Formula; Theory; Remark; Work of separation [J/m²]
Au(001)/LaInO3(100); ML-r2SCAN+rVV10; this method failed a lab check; 1.1
Ag(001)/Mo-ended Mo3Si(001); ML-r2SCAN+rVV10; this method failed a lab check; 2.5
In(101) on IrSi(010) (MnP structure); ML-r2SCAN+rVV10; this method failed a lab check; 2.2
RuAl(110) on TiN(110) (rock salt structure); ML-r2SCAN+rVV10; this method failed a lab check; 3.5
CuAu(101)/NbB(111); ML-r2SCAN+rVV10; this method failed a lab check; 3.2
Cr(110)/WSi2(110); ML-r2SCAN+rVV10; this method failed a lab check; 4.5
Zn(0001)/RuO2(110); ML-r2SCAN+rVV10; this method failed a lab check; 1.7
Ni(001)/Sr2TiO4(001); ML-r2SCAN+rVV10; this method failed a lab check; 1.3
CuAu(101)/MoSi2(101); ML-r2SCAN+rVV10; this method failed a lab check; 2.9
Mo(110)/GaN(10−10); ML-r2SCAN+rVV10; this method failed a lab check; 3.0
Ir(001)/Si-ended La2SiO5(010); ML-r2SCAN+rVV10; this method failed a lab check; 1.3
Al(001)/TaN-ended Ta2N(−12−11); ML-r2SCAN+rVV10; this method failed a lab check; 3.2
NiAl(110)/B-ended ReB2(0001); ML-r2SCAN+rVV10; this method failed a lab check; 2.7
Cu(001)/Pt2Si(100); ML-r2SCAN+rVV10; this method failed a lab check; 3.2
Ta(110) on ReB2(10−10) (rhenium diboride structure); ML-r2SCAN+rVV10; this method failed a lab check; 5.8
Pd(111) on LiTaO3(10−10) (lithium niobate structure); ML-r2SCAN+rVV10; this method failed a lab check; 1.1
Al(001)/LaInO3(010); ML-r2SCAN+rVV10; this method failed a lab check; 2.6
Pt3Sn(111)/YOF(0001); ML-r2SCAN+rVV10; this method failed a lab check; 0.5
Pb(001)/Ca-ended CaSnO3(010); ML-r2SCAN+rVV10; this method failed a lab check; 0.5
W(110)/Ta-ended tungsten carbide-type TaN(10−11); ML-r2SCAN+rVV10; this method failed a lab check; 5.0
TiN(001)/α-silicon nitride-type Si3N4(0001); ML-r2SCAN+rVV10; this method failed a lab check; 1.9
Ca(111)/rutile-type GeO2(100); ML-r2SCAN+rVV10; this method failed a lab check; 3.2
Ag(111) on Si-ended RuSi(111) (caesium chloride structure); ML-r2SCAN+rVV10; this method failed a lab check; 2.2
CuPd(110)/Sr-ended SrHfO3(101); ML-r2SCAN+rVV10; this method failed a lab check; 1.2
Pt(001)/Al-ended Ti2AlN(0001); ML-r2SCAN+rVV10; this method failed a lab check; 5.4
Sn(100)/YVO4(110); ML-r2SCAN+rVV10; this method failed a lab check; 0.4
CuPd(110)/β-silicon nitride-type Si3N4(10−10); ML-r2SCAN+rVV10; this method failed a lab check; 2.3
Ni(001)/LiYF4(101); ML-r2SCAN+rVV10; this method failed a lab check; 0.6
Ni(111)/W-ended W2B(001); ML-r2SCAN+rVV10; this method failed a lab check; 5.5
Re(0001)/PbWO4(001); ML-r2SCAN+rVV10; this method failed a lab check; 1.1
Rh(001)/Mo2N(100); ML-r2SCAN+rVV10; this method failed a lab check; 4.5
Au(001)/LaScO3(100); ML-r2SCAN+rVV10; this method failed a lab check; 1.0